Machine-learning estimates (not first-principles results).

According to ML-r²SCAN+rVV10 with HSE06 band edges, Zr_La in orthorhombic SrLaAgSe2S in Cmcm (in the growth limit that most favours this defect) (remark: further charges may be stable) has a formation energy with the Fermi level at midgap of 1.15 eV. According to ML-r²SCAN with hybrid band edges, Ge with an a-Ti0.7Si0.3O1.22P0.52 overlayer (remark: a learned potential made the glass; this method failed a lab check) has an electron barrier height of 1.57 eV. According to ML-r2SCAN meta-GGA, orthorhombic TiVPt4 in Pmmm has a ΔHf of -0.79 eV per atom. At the ML-r2SCAN meta-GGA level, amorphous Fe83B17 (remark: a learned potential made the glass) shows an energy of formation from the elements of 0.05 eV per atom.